# Learned estimates of DFT results (not simulated directly)

1. AsAuS2 [C222]: ML-HSE06 hybrid DFT estimated band gap 1.89 eV
2. (100)-oriented HfN$_{4}$Y$_{5}$ surface [C2/m, no. 12]: an ML model of the study of adsorption in HSE06 (starting from r2SCAN's structures) adsorption energy of CO by HSE06 -3.68 eV
3. (001)-oriented Au$_{4}$CLa$_{2}$Si$_{3}$ surface [P$\bar{4}$m2, no. 115]: ML-r2SCAN meta-GGA work function 4.38 eV
4. Cs2K2Rb4PdAu7 [P4/mmm], (112) surface, from the bulk band edges: ML-HSE06 hybrid DFT ionization potential 2.60 eV
5. ErPt$_{2}$–Si(111) interface: ML-r2SCAN with HSE06 band edges (remark: this method failed a lab check; 4f levels left out) electron barrier 0.60 eV
6. amorphous 75.4SiO$_{2}$–19.8Al$_{2}$O$_{3}$–4.8TiO$_{2}$ (mol%): ML-HSE06 hybrid DFT (remark: a learned potential made the glass) estimated gap with tail states 4.84 eV
7. KTaO$_{3}$/BaSnO$_{3}$ interface, pseudomorphic on CaZr$_{0.5}$Sn$_{0.5}$O$_{3}$(001): an ML model of a dielectric-dependent hybrid with spin–orbit coupling (remark: this method failed a lab check) hole barrier from the first layer into the second 0.38 eV
8. N$_{5}$Si$_{3}$Y [P2$_{1}$2$_{1}$2$_{1}$, no. 19], Cr$_{Y}$: ML-r2SCAN with HSE06 band edges (remark: further charges may be stable) transition level above valence band (+1/0) 1.08 eV
9. La5Ni2Si3 [P21/m]: ML-r2SCAN meta-GGA plasma energy in r2SCAN 1.53 eV
10. Cs2FeBi2 [Cmcm]: ML-r2SCAN+rVV10 mean electron effective mass 0.95 electron masses
11. IrNiP$_{2}$S$_{8}$ [Imm2, no. 44]: ML-r2SCAN+rVV10 bulk modulus 31.5 GPa
12. CoMnO$_{3}$ [R$\bar{3}$c, no. 167]: ML-HSE06 hybrid DFT electronic permittivity 7.61
13. Tl(0001)/single-layer MoSe$_{2}$ junction: ML-r2SCAN+rVV10 with HSE06 band edges (remark: this method failed a lab check) electron barrier 0.36 eV
14. (10$\bar{1}$1)-oriented Fe$_{3}$Sc surface [P6$_{3}$/mmc, no. 194]: ML-r2SCAN meta-GGA work function 3.41 eV
15. (213)-oriented Co$_{5}$Sb$_{3}$ surface [I4/mcm, no. 140]: an ML model of the study of adsorption in HSE06 (starting from r2SCAN's structures) adsorption energy of OH by HSE06 0.19 eV
16. La$_{12}$Ni$_{5}$Pd$_{10}$Y$_{18}$ [P2$_{1}$/c, no. 14]: ML-r2SCAN meta-GGA bulk modulus 52 GPa
17. H$_{16}$I$_{2}$N$_{8}$O$_{32}$Sn [P$\bar{1}$, no. 2]: ML-r2SCAN+rVV10 estimated band gap 3.25 eV
18. Pd$_{8}$SeZn$_{2}$ [P4/mmm, no. 123]: ML-r2SCAN+rVV10 shear modulus 47.2 GPa
19. ordered Zr$_{0.75}$Ti$_{0.25}$O$_{2}$ [I$\bar{4}$2m, no. 121], H$_{i}$, under the most favorable growth conditions for the defect: ML-r2SCAN with HSE06 band edges (remark: further charges may be stable) formation energy with Fermi level in mid gap 0.71 eV
20. CsBa(O2)2 [I41/amd]: ML-r2SCAN meta-GGA shear modulus 13.8 GPa
21. GaLa$_{3}$P$_{4}$ [P$\bar{4}$3m, no. 215], P$_{i}$: ML-r2SCAN with HSE06 band edges (remark: further charges may be stable) transition level above valence band (+1/0) 0.59 eV
22. ScGe–Cd$_{2}$SeTe(110) interface: ML-r2SCAN with HSE06 band edges (remark: this method failed a lab check) electron barrier -0.29 eV
23. Pm-3m NdHg(110) on P63mc GaN(10-10): ML-r2SCAN+rVV10 (remark: this method failed a lab check) work of separation 2.18 J/m²
24. Al$_{2}$CaMg$_{3}$N$_{8}$P$_{2}$ [Pmn2$_{1}$, no. 31], V$_{N}$ (q = 0), μ_N at the N-rich limit: ML-r2SCANh formation energy 4.19 eV